Compound & Functional & Remark & CBO (second layer relative to the first layer) [eV] \\
\hline
In0.0625Al0.9375As0.9375P0.0625/In0.5Al0.3125Ga0.1875P, (001) orientation, at the in-plane lattice constant of Ge0.875Sn0.125 & ML-HSE06 + spin-orbit coupling & this method failed a lab check & 0.06 \\
In0.8125Al0.1875As/Al0.4375Ga0.5625Sb, (001) orientation, at the in-plane lattice constant of InP & ML-HSE06 + spin-orbit coupling & this method failed a lab check & 0.82 \\
In0.5Ga0.5As0.375P0.625/Zn0.375Cd0.5Mg0.125S on In0.25Al0.75P(001) & ML-HSE06 + spin-orbit coupling & this method failed a lab check & -0.18 \\
Si0.09375Ge0.90625/In0.625Al0.375P, (001) orientation, at the in-plane lattice constant of Si0.75Ge0.25 & ML-HSE06 + spin-orbit coupling & this method failed a lab check & 0.05 \\
AlAs/Al0.0625Ga0.9375P0.625Sb0.375, (001) orientation, at the in-plane lattice constant of GaAs & ML-HSE06 + spin-orbit coupling & this method failed a lab check & 0.28 \\
GaAs/Hg0.3125Cd0.6875Se0.6875Te0.3125, (001) orientation, at the in-plane lattice constant of InP & ML-HSE06 + spin-orbit coupling & this method failed a lab check & -0.41 \\
In0.3125Al0.6875Sb/InP on GaAs0.625Sb0.375(001) & ML-HSE06 + spin-orbit coupling & this method failed a lab check & -0.44 \\
Al0.4375Ga0.5625P0.8125Sb0.1875/AlAs0.3125P0.625Sb0.0625, (001) orientation, at the in-plane lattice constant of Al0.6875Ga0.3125P & ML-HSE06 + spin-orbit coupling & this method failed a lab check & -0.27 \\